| crystal | symmetry | system | theory | remark | result |
|---|---|---|---|---|---|
| amorphous Pb0.59Te0.35Al0.06Ox | - | - | ML-r2SCAN | a learned potential made the glass | static dielectric constant 18.7 |
| BeOsSi(101) slab | Pnma, orthorhombic | - | ML-r2SCAN | - | E_vac − EF 4.73 eV |
| ZnSrO2 | Pnma, orthorhombic | F atom occupying an O lattice site (F_O) | ML-HSE06 | further charges may be stable | E(0/1+) - E_VBM 3.81 eV |
| MgZrB2O6 | R-3, rhombohedral | interstitial O (O_i) | ML-r2SCAN with HSE06 band edges | further charges may be stable | acceptor ionization energy (1−/0) 2.81 eV |
| junction between β-Al1.25In0.5Ga0.25O3 and β-(AlxGa1−x)2O3 (x = 0.75), (−201) orientation, at the in-plane lattice constant of β-In0.5Ga1.5O3 | - | - | an ML model of a dielectric-dependent hybrid with spin–orbit coupling | this method failed a lab check | conduction band step from the first layer to the second layer 0.37 eV |
| amorphous Ge–As–Se–S (15 at.% Ge, 18 at.% As, 48 at.% Se and 19 at.% S) | - | - | ML-r2SCAN | a learned potential made the glass | static dielectric constant 8.2 |
| Pu3Np2Nb2H10W3O30 | P-1, triclinic | - | ML-r2SCAN | - | formation energy -2.37 eV atom⁻¹ |
| C15H21BrO | P21 | (10-1) surface, from the bulk band edges | ML-HSE06 | - | E_vac − E_VBM 5.89 eV |
| cubic InP(111)B covered by monoclinic GdTaO4(11-1) | - | - | ML-r2SCAN+rVV10 with HSE06 band edges | 4f levels left out | valence band step from the substrate to the film -3.29 eV |
| amorphous Bi0.61Nb0.25Hf0.14Ox | - | - | ML-r2SCAN+rVV10 | a learned potential made the glass | elastic modulus 61 GPa |
| PoTePb3IF | P2_1/c, monoclinic | - | ML-r2SCAN+rVV10 | - | modulus of elasticity in shear 13.2 GPa |
| BL Ni2AsS2 | - | - | ML-r2SCAN+rVV10 | this method failed a lab check | work of adhesion (Wad) 0.454 J/m^2 |
| trigonal GeO2(10-11) covered by trigonal BeF2(10-10) | - | - | ML-r2SCAN+rVV10 with HSE06 band edges | - | valence band step from the substrate to the film -2.02 eV |
| CuRb2F5 | C2/c, monoclinic | - | ML-r2SCAN | - | estimated VBM–CBM gap 1.48 eV |
| HfRh on GaAs(110) | - | - | ML-r2SCAN with HSE06 band edges | this method failed a lab check | φBn 0.52 eV |
| R3c BiFeO3(11-20) on P-3m1 Sb2Te(0001) | - | - | ML-r2SCAN+rVV10 | this method failed a lab check | ideal work of separation (W_sep) 0.49 J/m^2 |
| Ga3Sr3SbSi2O14 | P2_1/c, monoclinic | - | ML-HSE06 | - | estimated VBM–CBM gap 5.29 eV |
| Cu3Se2 on α-Ga2O3(0001) | - | - | ML-r2SCAN with HSE06 band edges | this method failed a lab check | φBn 2.05 eV |
| Ba2PO3N(101) slab | Pnma, orthorhombic | from the bulk band edges | ML-r2SCAN | - | E_vac − E_VBM 4.03 eV |
| Ag5LaBa2S6 | C2/m, monoclinic | Fe atom occupying a La lattice site (Fe_La) | ML-r2SCAN with HSE06 band edges | further charges may be stable | acceptor ionization energy (1−/0) 0.81 eV |
| Cr7AlO12 | R-3, rhombohedral | - | ML-r2SCAN+U | - | electron effective mass m* 5.4 mₑ |
| SnBiAg2Se4 | R3m, rhombohedral | - | ML-r2SCAN | - | unscreened plasma frequency 2.84 eV |
| AlBiSr2O6 | P2_1/c, monoclinic | evaluated at temperature T = 300 K | ML-r2SCAN+U | - | lattice thermal conductivity without isotope scattering 3.3 W/m·K |
| amorphous Al0.6Be0.4O1.3 on GaN | - | - | ML-r2SCAN with hybrid band edges | a learned potential made the glass; this method failed a lab check | conduction band step from the semiconductor to the insulator 2.77 eV |
| In2GeS(110) slab | I-42d, tetragonal | - | an ML model of the study of adsorption in HSE06 (starting from r2SCAN+rVV10's structures) | - | HSE06 adsorption energy of CO -0.29 eV |
| cubic NbN(100) on a tetragonal InGaP2(100) [zincblende (110)] substrate | - | - | ML-r2SCAN+rVV10 | this method failed a lab check | ideal work of separation (W_sep) 1.21 J/m^2 |
| GaAgSi2As4 | I-4, tetragonal | - | ML-r2SCAN | - | electron effective mass m* 0.097 mₑ |
| PbHf0.25Sn0.75O3/BaZrO3 on SrTiO3(001) | - | - | an ML model of a dielectric-dependent hybrid with spin–orbit coupling | this method failed a lab check | conduction band step from the first layer to the second layer 0.97 eV |
| CaAg2SiS4 | P3m1, trigonal | Li atom occupying a Ca lattice site (Li_Ca) | ML-r2SCAN with HSE06 band edges | further charges may be stable | acceptor ionization energy (1−/0) 0.22 eV |
| Sn3ZnCa2(112) slab | P4/mmm, tetragonal | - | ML-r2SCAN | - | γ_surf 0.55 J/m^2 |
| Hf5TaC6 | P-3m1 | - | ML-r2SCAN | - | formation energy -1.03 eV atom⁻¹ |
| MnMgBaF7(100) slab | P2_1/c, monoclinic | - | ML-r2SCAN+U | - | E_vac − E_VBM 7.22 eV |